S and Tm on each other's sites in LaTm3S6 (P21/m, monoclinic) (charge: 0) was studied in ML-r2SCAN, where its antisite pair formation energy (nearby sites) equals 6.31 eV.
In and Y on each other's sites in Y2In (Pnma) (charge: 0) was studied in ML-r2SCAN, where its antisite pair formation energy (nearby sites) equals 1.94 eV.